Estimates, from a fitted model

# ML-estimated θ_D [kelvins]; ML-estimated thermal conductivity λ [W/(m K)]
ZnCdHg2Se4: 170, 0.8
BaBe2Co3Sb5: 320, 6.2
Mg4Au7P6: 220, 6.5
Sr2Zn2Sb3: 230, 1.3
MgSn2Sb: 190, 28
VSiNi2: 330, 12
As2H10Se2S13: 210, 1.4
CaPd: 230, 120
Nb3Sb2: 270, 5.6
Ga4LaIrSi2: 330, 14
Zr2Pt2SnBi: 270, 4.5
SrGePd (Pnma, orthorhombic): 230, 13
La5InTe3: 180, 2.5
Y3Al4Ag3: 320, 20
Ti8SiOs8Pd4: 350, 13
Ga4Pd7P6: 270, 19
Na6Tm4Mn3Se6S6: 240, 1.7
SrCoSe: 250, 2.0
MgS2: 450, 4.6
ZrNi2Ge: 340, 8
CsHfON: 230, 2.6
HfGe3Ni: 330, 15
Sr2CuWSe6 (I4/m, tetragonal): 180, 0.68
CrGe2: 470, 3.9
Er2Fe3Si5: 440, 4.5
NbAg7O6: 200, 0.8
HfMn2Al4: 450, 15
Pd0.17Ir0.83: 380, 110
CsNi2OSe6: 170, 1.2
KGaTe2: 160, 1.3
BeGeP2: 550, 56
Nb2As0.9P0.1C: 520, 28